Estimated by a model fitted to DFT

Crystal; Symmetry; Case; Theory; Pair binding energy (v_Hf(0) + N_i(+3) → v_Hf–N_i(+3)) [eV]
monoclinic HfO2; P21/c; vacancy of Hf next to interstitial N; ML-HSE06; 3.47